Estimated by a model fitted to DFT

SiC in P63mc, As migration by the vacancy mechanism, 4H, on C's site, paired with a vacancy of C, charge +1 | estimated HSE06 hybrid DFT | migration barrier 5.42 eV
β-gallium(III) oxide, defect pair of Se replacing O and Ca replacing Ga (SeO–CaGa) | ML-predicted HSE06 hybrid DFT | binding energy of the complex (energy cost of separating the pair) for Ca$_{\mathrm{Ga}}^{-}$ + Se$_{\mathrm{O}}^{4+}$ → (Ca$_{\mathrm{Ga}}$–Se$_{\mathrm{O}}$)$^{3+}$ 2.07 eV
monoclinic HfO2 in P21/c, Se on O's site next to Sn on Hf's site | estimated HSE06 hybrid DFT (remark: shallow levels aren't counted) | trap level E$_{t}$ − E$_{v}$ (4+/2+) 1.21 eV
ZrO2 in P21/c, vanadium migration by the interstitial mechanism, monoclinic, charge +3 | ML-estimated r2SCAN meta-GGA | migration barrier 2.35 eV